compound & space group & functional & remark & result \\
\hline
amorphous Zn40As45S15 & - & ML-r2SCAN+rVV10 & a learned potential made the glass & Young's modulus E 51.1 GPa \\
rhombohedral GaDy$_{3}$S$_{6}$ & R$\bar{3}$m, No. 166 & ML-r²SCAN & - & r2SCAN-calculated ε$_{inf}$ 6.09 \\